Machine-learning estimates for real and hypothetical materials (not simulated directly)

Calculations on MgZn2As2 (P42/nmc) (temperature: 300) with ML-r2SCAN meta-GGA yield an isotope-pure κ_ph at room temperature, averaged over directions (BTE, r2SCAN) of 1.58 W/mK.
Calculations on K2PdP2 (Cmcm) with ML-r2SCAN meta-GGA yield an isotope-pure κ_ph at room temperature, averaged over directions (BTE, r2SCAN) of 1.14 W/mK.